Machine-learning estimates for materials that may not exist:

Mg2Si2SnTe2O11 in R3, (0001) surface; ML-r2SCAN+rVV10; ionisation energy 5.6 eV
Tl₂CaThSe₄ (001) in P2/m, monoclinic; ML-r2SCAN+rVV10; ionisation energy 4.5 eV
MnPt₂O₄ (100) in Fd-3m, cubic; ML-r2SCAN+U; ionisation energy 4.9 eV
C₇HN (301) in Pnma, orthorhombic; ML-DFT (r2SCAN); ionisation energy 5.1 eV